Estimated by a model fitted to DFT

## diamond (carbon), substitutional S complexed with substitutional I (SC–IC)
ML-predicted HSE06 results
pair binding energy (neutral pair from neutral constituents, energy released on pairing): 3.15 eV

## 4H-SiC (P63mc), interstitial Cr next to interstitial Na
estimated HSE06 results
pair binding energy ((Cr(i)–Na(i)) (q = +1) formed from Cr(i) (q = 0) + Na(i) (q = +1), energy released on pairing): 0.51 eV

## A-lanthana, La-site Si complexed with La-site P (SiLa–PLa)
ML-predicted HSE06 results
pair binding energy ((P(La)–Si(La)) (q = -1) formed from P(La) (q = -2) + Si(La) (q = +1), energy released on pairing): 0.85 eV

## wurtzite aluminum nitride, Al-site Si complexed with N-site Se (SiAl–SeN)
ML-predicted HSE06 results
pair binding energy ((Se(N)–Si(Al)) (q = +2) formed from Se(N) (q = +1) + Si(Al) (q = +1), energy released on pairing): -0.6 eV

## wurtzite zinc oxide (P63mc, hexagonal), interstitial Mn complexed with interstitial C (Mn(i)–C(i))
estimated HSE06 results
pair binding energy ((C(i)–Mn(i)) (q = +3) formed from C(i) (q = +1) + Mn(i) (q = +2), energy released on pairing): -0.02 eV

## diamond-cubic germanium (Fd-3m, cubic), substitutional P complexed with substitutional N (PGe–NGe)
ML-estimated HSE06 results
pair binding energy (neutral pair from neutral constituents, energy released on pairing): 1.47 eV

## monoclinic hafnia (P21/c, monoclinic), interstitial Na complexed with Hf-site Ti (Na(i)–Ti(Hf))
ML-predicted HSE06 results
pair binding energy ((Ti(Hf)–Na(i)) (q = 0) formed from Ti(Hf) (q = -1) + Na(i) (q = +1), energy released on pairing): 0.75 eV

## HZO (HfZrO4) (Pc, monoclinic), interstitial O complexed with interstitial Na (O(i)–Na(i)), alloy in an ordered configuration
ML-predicted HSE06 results
pair binding energy ((Na(i)–O(i)) (q = -1) formed from Na(i) (q = +1) + O(i) (q = -2), energy released on pairing): 0.72 eV

## theta-aluminum oxide, interstitial Co complexed with O-site F (Co(i)–F(O))
ML-HSE06 results
pair binding energy ((F(O)–Co(i)) (q = -2) formed from F(O) (q = -1) + Co(i) (q = -1), energy released on pairing): 0.98 eV

## cubic gallium arsenide, interstitial O complexed with Ga-site Fe (O(i)–Fe(Ga))
ML-estimated HSE06 results
pair binding energy ((Fe(Ga)–O(i)) (q = 0) formed from Fe(Ga) (q = 0) + O(i) (q = 0), energy released on pairing): 0.18 eV

## beta-silicon nitride, N-site C complexed with Si-site B (CN–BSi)
ML-estimated HSE06 results
pair binding energy ((B(Si)–C(N)) (q = 0) formed from B(Si) (q = -1) + C(N) (q = +1), energy released on pairing): 1.58 eV

## anatase titanium dioxide, O-site N complexed with Ti-site C (NO–CTi)
estimated HSE06 results
pair binding energy ((C(Ti)–N(O)) (q = -1) formed from C(Ti) (q = 0) + N(O) (q = -1), energy released on pairing): 0.8 eV

## wurtzite gallium nitride (P63mc, hexagonal), interstitial N complexed with interstitial Cu (N(i)–Cu(i))
ML-estimated HSE06 results
pair binding energy (Fermi level at the conduction band minimum, energy released on pairing): 1.54 eV

## alpha-quartz silica (P3221, trigonal), Si-site Y complexed with Si-site Al (YSi–AlSi)
estimated HSE06 results
pair binding energy ((Al(Si)–Y(Si)) (q = +2) formed from Al(Si) (q = +1) + Y(Si) (q = +1), energy released on pairing): 1.41 eV

## silicon-I, interstitial Ni complexed with substitutional Ag (Ni(i)–Ag(Si))
estimated HSE06 results
pair binding energy ((Ag(Si)–Ni(i)) (q = 0) formed from Ag(Si) (q = 0) + Ni(i) (q = 0), energy released on pairing): 0.8 eV

## 2H-MoS2 (P63/mmc), Na on Mo's site next to interstitial Li
estimated HSE06 results
pair binding energy ((Na(Mo)–Li(i)) (q = -2) formed from Na(Mo) (q = -3) + Li(i) (q = +1), energy released on pairing): 1.43 eV

## zinc-blende SiGe, vacant Si site complexed with Si-site Al (VSi–AlSi), alloy in an ordered configuration
ML-estimated HSE06 results
pair binding energy ((Al(Si)–Va(Si)) (q = -1) formed from Al(Si) (q = -1) + Va(Si) (q = 0), energy released on pairing): 0.17 eV

## monoclinic ZrO2 (P21/c), Al on Zr's site next to Ta on Zr's site
ML-HSE06 results
pair binding energy (Fermi level at the conduction band minimum, energy released on pairing): 0.09 eV

## cubic yttria, Y-site Mo complexed with Y-site Ca (MoY–CaY)
estimated HSE06 results
pair binding energy ((Ca(Y)–Mo(Y)) (q = -2) formed from Ca(Y) (q = -1) + Mo(Y) (q = -1), energy released on pairing): -0.13 eV

## IGZO (InGaZnO4) (P2/m, monoclinic), interstitial Mn complexed with Zn-site Ge (Mn(i)–Ge(Zn)), alloy in an ordered configuration
ML-HSE06 results
pair binding energy (neutral pair from neutral constituents, energy released on pairing): 0.09 eV

## h-BN (P63/mmc), C on B's site next to interstitial Cr
surrogate HSE06 results
pair binding energy (neutral pair from neutral constituents, energy released on pairing): 1.82 eV

## sinoite (disilicon dinitride oxide), Si-site Zr complexed with N-site C (ZrSi–CN)
surrogate HSE06 results
pair binding energy ((C(N)–Zr(Si)) (q = -1) formed from C(N) (q = -1) + Zr(Si) (q = 0), energy released on pairing): -0.17 eV

## α-quartz germania (P3121, trigonal), interstitial Li complexed with interstitial Cr (Li(i)–Cr(i))
estimated HSE06 results
pair binding energy (Fermi level at the conduction band minimum, energy released on pairing): 0.99 eV